{"formula": "ThRuO4", "sg": "I41/a, #88", "xc": "ML-r2SCAN", "estimated band-gap energy [eV]": 0.45}
{"formula": "ZnO (000-1) with an IrO2 overlayer", "xc": "ML-r²SCAN with HSE06 band edges", "remark": "this method failed a lab check", "n-type SBH [eV]": 1.14}
{"formula": "LaBiRe2P2O2", "sg": "P4mm, #99", "xc": "ML-HSE06", "estimated band-gap energy [eV]": 0.00}
{"formula": "SrCuSF", "sg": "P4/nmm, #129", "case": "(101) surface, from the bulk band edges", "xc": "ML-HSE06", "E_vac − E_VBM [eV]": 4.17}
{"formula": "Sc2Zr2O7", "sg": "Pm-3, #200", "xc": "ML-r2SCAN", "optical dielectric constant": 4.73}
{"formula": "Mn3Ga10", "sg": "P63/mmc, #194", "xc": "ML-r2SCAN", "direction-averaged coefficient of linear thermal expansion (CLTE) at 300 K [×10⁻⁶ K⁻¹]": 18.1}
{"formula": "C12H6O4Se4", "sg": "P21/c, #14", "xc": "ML-r²SCAN+rVV10", "hole mass [m_0]": 2.60}
{"formula": "Ba4PdSn11O16", "sg": "Pm", "case": "(001) surface", "xc": "ML-r2SCAN", "surface formation energy [J/m^2]": 0.38}
{"formula": "Ni12O11", "sg": "P4/mmm, #123", "xc": "ML-r2SCAN", "B0 [GPa]": 202}
{"formula": "amorphous 66.7SnO2-17Ga2O3-16.4ZnO (mol%)", "xc": "ML-r2SCAN", "remark": "a learned potential made the glass", "static k value": 13.9}
{"formula": "La4CoSb", "sg": "P21/m", "xc": "ML-r2SCAN", "direction-averaged coefficient of linear thermal expansion (CLTE) at 300 K [×10⁻⁶ K⁻¹]": 10.6}
{"formula": "Al3Pt2Br3F16", "sg": "Cm, #8", "xc": "ML-r2SCAN", "estimated band-gap energy [eV]": 0.55}
{"formula": "Hg2CdTe2Se", "sg": "Cmc21, #36", "case": "S_i center", "xc": "an ML model of the study of a defect (r²SCAN+rVV10, against HSE06's band edges)", "remark": "further charges may be stable", "defect formation energy E_f (EF at midgap, most favorable chemical potentials) [eV]": 1.34}
{"formula": "InN (11-20)/TlBiTe2 (0001) interface", "xc": "ML-r²SCAN+rVV10", "remark": "this method failed a lab check", "ideal work of separation [J/m^2]": 0.64}
{"formula": "Ca3Sc2Se4S2 (2L)", "xc": "ML-r²SCAN+rVV10", "remark": "this method failed a lab check", "W_sep [J/m^2]": 0.316}
{"formula": "Mg3HgTe4", "sg": "P2/m, #10", "case": "Hg_Te center", "xc": "ML-HSE06", "remark": "further charges may be stable", "ε(0/−) − Ev [eV]": 1.36}
{"formula": "Ca3Ag2Mn", "sg": "Pmm2, #25", "xc": "ML-r2SCAN", "ΔEf [eV atom⁻¹]": -0.13}
{"formula": "Ba3Te2Au4", "sg": "R3m, #160", "xc": "ML-r2SCAN", "ħω_p [eV]": 1.62}
{"formula": "SrSnO3–PbTi0.75Hf0.25O3 heterointerface grown on Ba0.5Pb0.5Hf0.75Ti0.25O3(001)", "xc": "an ML model of a dielectric-dependent hybrid + SOC", "remark": "this method failed a lab check", "conduction-band edge of PbHf0.25Ti0.75O3 above that of SrSnO3 [eV]": -0.12}
{"formula": "ZnAl2GeSe6", "sg": "R3, #146", "xc": "ML-r²SCAN+rVV10", "hole mass [m_0]": 1.07}
{"formula": "amorphous 19La2O3-28.6ZrO2-26.2SiO2-26.2HfO2 (mol%)", "xc": "ML-r²SCAN+rVV10", "remark": "a learned potential made the glass", "mass density [g/cm³]": 5.98}
{"formula": "BaSrCuMoN4", "sg": "P-1, #2", "case": "(1-12) surface", "xc": "ML-r2SCAN", "surface formation energy [J/m^2]": 0.74}
{"formula": "barium in copper at 700 K", "xc": "ML-r2SCAN", "free energy of solute segregation to grain boundaries [eV]": -2.29}
{"formula": "CsKTh2Pa4N6O6", "sg": "C2/m, #12", "xc": "ML-r²SCAN+rVV10", "estimated band-gap energy [eV]": 1.89}
{"formula": "SrYAlS4", "sg": "P21/m, #11", "xc": "ML-r²SCAN+rVV10", "me* [m_0]": 0.62}
{"formula": "Sr5Nb4O15", "sg": "P-3c1, #165", "case": "(0001) surface", "xc": "ML-r²SCAN+rVV10", "E_vac − E_VBM [eV]": 5.58}
{"formula": "Ba2Ta2Te2O11", "sg": "P21/m, #11", "xc": "ML-r2SCAN", "εs": 27.0}
{"formula": "La2MoPt3P4", "sg": "P-4m2, #115", "xc": "ML-r2SCAN", "B0 [GPa]": 148}
{"formula": "Bi2O2Te (101)/V3Ge (100) interface", "xc": "ML-r²SCAN+rVV10", "remark": "this method failed a lab check", "ideal work of separation [J/m^2]": 2.53}
{"formula": "PtSr gate electrode on amorphous HfO2, with 2 interfacial O atoms per nm²", "xc": "ML-r2SCAN", "remark": "a learned potential made the glass; this method failed a lab check", "effective gate work function φm,eff [eV]": 3.67}
{"formula": "amorphous Fe58Co21B12Ni9", "xc": "ML-r2SCAN", "remark": "a learned potential made the glass; the modulus is about 15% above a fully relaxed glass's", "Young's modulus (Y) [GPa]": 157}
{"formula": "4H-SiC (000-1) with a V3Ge overlayer", "xc": "ML-r²SCAN with HSE06 band edges", "remark": "this method failed a lab check", "n-type SBH [eV]": 1.33}